Calculated results with some random noise added

monoclinic hafnium(IV) oxide (P21/c), complex formed by a calcium atom occupying a hafnium lattice site and a lanthanum atom occupying a hafnium lattice site
functional: approximate DFT-HSE06
remark: the host may rearrange around Ca_Hf–La_Hf(-1); the host may rearrange around Ca_Hf(0)
binding energy (positive if they attract) (Ca_Hf(0) + La_Hf(-1) → Ca_Hf–La_Hf(-1)): 0.38 eV